Q: What does ML-r²SCAN give for crystalline YZr on amorphous HfO2 (remark: a learned potential made the glass; this method failed a lab check)?
A: The effective work function (EWF) is 3.37 eV.

Q: What does ML-r²SCAN give for Au5Sn on 4H-SiC(0001)?
A: The γ_int is 1.18 J/m2.

Q: What does an ML model of a dielectric-dependent hybrid + SOC give for BaSn0.5Ti0.5O3/K0.5Ag0.5NbO3 on BaSnO3(001) (remark: this method failed a lab check)?
A: The barrier height for holes going from BaSn0.5Ti0.5O3 to K0.5Ag0.5NbO3 is -0.49 eV.

Q: What does ML-r2SCAN+rVV10 give for Zn2TiSe4 (P3, No. 143)?
A: The estimated bandgap is 0.70 eV.

Q: What does ML-r2SCAN+rVV10 give for amorphous Nb16.9Si10.7Ta3.1O65.1N4.2 (remark: a learned potential made the glass)?
A: The mass density is 3.95 g/cc.

Q: What does ML-r²SCAN give for C9H6Cl4N4O2 (P-1, No. 2)?
A: The ε_s is 4.28.

Q: What does ML-r2SCAN+rVV10 give for the LuTe3 bilayer (remark: this method failed a lab check)?
A: The work of adhesion (W_ad) is 0.391 J/m2.

Task: estimate the ML-HSE06 result for substitutional barium on the potassium site (Ba_K) in K3BAs2 (C2/c, No. 15) (remark: further charges may be stable).
Answer: transition level ε(0/+) measured from the VBM 1.88 eV

Task: estimate the ML-r²SCAN result for VRhIr4 (Cmmm, No. 65).
Answer: free-carrier plasma frequency 5.73 eV

Task: estimate the ML-r²SCAN result for a pair of Ca_Sn and Sn_Ca antisite defects in orthorhombic calcium metastannate (charge: 0).
Answer: formation energy of a close antisite pair 2.53 eV

Q: What does ML-HSE06 + SOC give for Si0.375Ge0.625/Si, coherently strained to (110)-oriented GaAs (remark: this method failed a lab check)?
A: The barrier height for electrons going from Si0.375Ge0.625 to Si is -0.38 eV.

Task: estimate the ML-r²SCAN result for C14H16CdN2O6 (P21/c, No. 14).
Answer: electron band mass 8.4 mₑ